{"compound": "Ti4GaC2", "space_group": "Cmcm, No. 63", "method": "ML-r²SCAN", "bulk modulus under hydrostatic loading [GPa]": 180}
{"compound": "YAu2Zn", "space_group": "Fm-3m", "system": "(110) surface", "method": "ML-r²SCAN", "half the trace of the surface stress tensor (tensile positive) [N/m]": 2.12}
{"compound": "Y6P2CO3", "space_group": "C2/m, No. 12", "method": "ML-r²SCAN", "interband imaginary permittivity ε″ at 3 eV": 5.06}
{"compound": "PtInAg", "space_group": "F-43m, No. 216", "method": "ML-r²SCAN", "CIELAB lightness": 84.7}